At the ML-r2SCAN with HSE06 band edges level, the Zr$_{3}$In/germanium(111) interface (remark: this method failed a lab check) shows an electron Schottky barrier of 0.46 eV.